{"formula": "Pt(001)/NaCl(001) stack", "xc": "ML-r2SCAN+rVV10 with HSE06 band edges", "Ec − EF at the interface [eV]": 3.4}
{"formula": "Ge0.12Sb0.16Se0.72 glass", "xc": "ML-r2SCAN", "remark": "a learned potential made the glass", "total dielectric constant (electronic + ionic)": 14}